Estimates for ideal, clean interfaces

orthorhombic Si2N2O(100) with a hexagonal close-packed Os(0001) overlayer
functional: estimated r²SCAN+rVV10
remark: this method failed a lab check: work of separation
work of interfacial separation: 2.65 J/m²

cubic LuMg(110) with a tetragonal TiAl(110) overlayer
functional: estimated r²SCAN+rVV10
work of interfacial separation: 2.39 J/m²

Fe(110) on ZrO2-ended BaZrO3(001) (cubic perovskite structure)
functional: estimated r²SCAN+rVV10
remark: this method failed a lab check: a work of adhesion's change between two substrates
work of separation (WoS): 1.64 J/m²

cubic Rb2SnCl6(110) with a cubic AlAs(110) overlayer
functional: estimated r²SCAN+rVV10
work of interfacial separation: 0.32 J/m²

tetragonal Co2B(101) with a tetragonal CuAu(110) overlayer
functional: estimated r²SCAN+rVV10
work of interfacial separation: 3.11 J/m²

rhombohedral Ni3Se2(10-11) with a cubic Pd13Te3(100) overlayer
functional: estimated r²SCAN+rVV10
work of interfacial separation: 1.94 J/m²

R32 Ni3S2(01-12) on R-3m CsICl2(01-12)
functional: estimated r²SCAN+rVV10
remark: this method failed a lab check: work of separation
work of interfacial separation: 1.48 J/m²

Fm-3m TiN(100) on Fm-3m Na2S(110)
functional: estimated r²SCAN+rVV10
remark: this method failed a lab check: work of separation
work of interfacial separation: 0.49 J/m²

cubic ScN(100) with a cubic V3Sb(100) overlayer
functional: estimated r²SCAN+rVV10
remark: this method failed a lab check: work of separation
work of interfacial separation: 2.14 J/m²

tetragonal BaS3(100) with a tetragonal TaTe4(100) overlayer
functional: estimated r²SCAN+rVV10
remark: this method failed a lab check: work of separation
work of interfacial separation: 0.33 J/m²

P63/mmc InSe(0001) on I-42d CaGeN2(100)
functional: estimated r²SCAN+rVV10
work of interfacial separation: 0.48 J/m²

cubic CoAl2O4(100) with a cubic CsF(100) overlayer
functional: estimated r²SCAN+rVV10
work of interfacial separation: 1.03 J/m²

orthorhombic TcP3(100) with a hexagonal Nb3S4(10-10) overlayer
functional: estimated r²SCAN+rVV10
remark: this method failed a lab check: work of separation
work of interfacial separation: 1.61 J/m²

cubic Mg2Sn(110) with a tetragonal Nb5Se4(100) overlayer
functional: estimated r²SCAN+rVV10
remark: this method failed a lab check: work of separation
work of interfacial separation: 0.47 J/m²

tetragonal Mo3B2(100) with an orthorhombic YSi(010) overlayer
functional: estimated r²SCAN+rVV10
work of interfacial separation: 2.77 J/m²

cubic SiC2N4(110) with a tetragonal AlGaAs2(100) [zincblende (110)] overlayer
functional: estimated r²SCAN+rVV10
work of interfacial separation: 0.55 J/m²

Cmcm CrB(111) on Fm-3m Al(100)
functional: estimated r²SCAN+rVV10
work of interfacial separation: 3.07 J/m²

cubic PbF2(111) with a CsCl-type HoRh(111) overlayer
functional: estimated r²SCAN+rVV10
remark: this method failed a lab check: work of separation
work of interfacial separation: 1.73 J/m²

Fm-3m SrF2(110) on Pnma P2O5(100)
functional: estimated r²SCAN+rVV10
work of interfacial separation: 0.29 J/m²

cubic pyrochlore Ca2Nb2O7(110) with a rhombohedral GeTe(11-20) overlayer
functional: estimated r²SCAN+rVV10
work of interfacial separation: 0.42 J/m²

P4/mmm TiAlN2(001) [rock salt (100)] on F-43m ZrCoBi(100)
functional: estimated r²SCAN+rVV10
remark: this method failed a lab check: work of separation
work of interfacial separation: 2.26 J/m²

orthorhombic AuSn4(010) with a fcc Cu(100) overlayer
functional: estimated r²SCAN+rVV10
work of interfacial separation: 2 J/m²

cubic LaN(100) with a body-centered cubic Na(110) overlayer
functional: estimated r²SCAN+rVV10
remark: this method failed a lab check: work of separation
work of interfacial separation: 0.41 J/m²

Ti(0001)/lithium niobate-type LiTaO3(11−20) interface
functional: estimated r²SCAN+rVV10
remark: this method failed a lab check: a work of adhesion's change between two substrates
work of separation (WoS): 3.06 J/m²